Task: estimate the ML-DFT-HSE06 result for NbSbO5 [C2/c].
Answer: estimated band gap 3.8 eV

Q: What does ML-DFT-r2SCAN give for ordered Cs$_{1.5}$Rb$_{1.5}$ReO$_{5}$ [R32]?
A: The mean lattice thermal conductivity with one isotope of each element at 300 K by the Boltzmann equation in r2SCAN is 0.5 W/(m K).

Task: estimate the ML model of a dielectric-dependent hybrid with spin–orbit coupling result for β-Al0.5In0.25Ga1.25O3/β-Al0.5In0.5GaO3 on β-Al0.25In0.25Ga1.5O3(001) (remark: this method failed a lab check).
Answer: hole barrier from the first layer into the second -0.1 eV

Task: estimate the ML-DFT-r2SCAN result for YAgHg2F8 [I422].
Answer: estimated band gap 1.0 eV

Task: estimate the ML-DFT-r2SCAN result for Li7Ac7AlH10N7 [P-3].
Answer: hole mass 1.5 m_e

Q: What does ML-r2SCAN+rVV10 give for Pb$_{4}$OS$_{3}$ [R$\bar{3}$m]?
A: The hole mass is 0.29 m_e.

Task: estimate the ML-r2SCAN+rVV10 result for glassy Zr$_{22.5}$Hf$_{10.3}$La$_{4.1}$O$_{46.1}$N$_{17.1}$ (remark: a learned potential made the glass).
Answer: formation energy -3.1 eV/atom

Q: What does ML-DFT-r2SCAN give for intermetallic Tm$_{3}$Au$_{3}$Ga$_{4}$ [I$\bar{4}$3d] (remark: without LO-TO splitting)?
A: The top optical phonon is 194 cm-1.

Q: What does ML-DFT-r2SCAN give for RbZnNpS$_{3}$ (rubidium zinc neptunium sulfide) [Cmcm] (T = 300 K)?
A: The isotopically pure lattice thermal conductivity is 1.9 W/(m K).

Q: What does ML-r2SCAN+rVV10 give for amorphous Ge28Sb16Te38S18 (remark: a learned potential made the glass)?
A: The Young's modulus is 24 GPa.

Task: estimate the ML-HSE06 with spin–orbit coupling result for the GaSb/In$_{0.625}$Al$_{0.375}$As$_{0.75}$Sb$_{0.25}$ heterojunction (substrate: InP(001)) (remark: this method failed a lab check).
Answer: electron barrier from the first layer into the second -0.5 eV

Q: What does ML-DFT-r2SCAN give for intermetallic KPt$_{2}$Zn$_{2}$ [I4/mmm]?
A: The plasma frequency is 4.7 eV.

Q: What does ML-r2SCAN+rVV10 give for P-4m2 Si3Ge(110) [diamond structure (100)] on Fm-3m Ir(111) (remark: this method failed a lab check)?
A: The work of separation is 4.2 J/m².

Task: estimate the ML-DFT-r2SCAN result for the (0001) surface of Zr2W3Si [P63/mmc].
Answer: work function 3.6 eV

Q: What does ML-r2SCAN+U give for LaZnGaFe$_{4}$O$_{10}$ [R3]?
A: The bulk modulus is 183 GPa.

Q: What does ML-DFT-r2SCAN give for one lithium and one tantalum atom with their lattice sites swapped in Li$_{3}$Sr$_{2}$TaN$_{4}$ (lithium strontium tantalum nitride) [P4$_{2}$nm] (charge: 0)?
A: The energy to exchange two nearby atoms is 2.9 eV.

Task: estimate the ML-r2SCAN+rVV10 result for glassy Se-Ta-Ge-Sb (29 at.% Ta, 21 at.% Ge and 13 at.% Sb, balance Se) (remark: a learned potential made the glass).
Answer: Young's modulus 55 GPa

Q: What does ML-r2SCAN+rVV10 give for Sm2Lu2Mg3Sb2O14 [Cm] (remark: 4f levels left out)?
A: The estimated band gap is 3.9 eV.

Task: estimate the ML-r2SCANh result for BeSi$_{2}$O$_{5}$ [C2/c].
Answer: static permittivity 5.9

Task: estimate the ML-DFT-r2SCAN result for Ta5Al2P [I4/mcm].
Answer: shear modulus 122 GPa

Q: What does ML-r2SCAN+U give for the (121) surface plane of LiCuAsO$_{4}$ [Imma]?
A: The surface energy is 0.9 J/m2.

Task: estimate the ML-DFT-r2SCAN result for intermetallic ZnCr$_{2}$Pt$_{9}$ [P4/mmm].
Answer: energy of formation -0.4 eV/atom

Task: estimate the ML-r2SCAN+rVV10 with HSE06 band edges result for the fluorite-type PrH$_{2}$(111)/hexagonal InN(10$\bar{1}$0) contact (remark: this method failed a lab check; 4f levels left out).
Answer: electron barrier -0.8 eV

Task: estimate the ML-DFT-r2SCAN result for Zn$_{2}$Ge$_{4}$Sb$_{4}$Rh$_{5}$Au [P$\bar{4}$m2].
Answer: shear modulus 34 GPa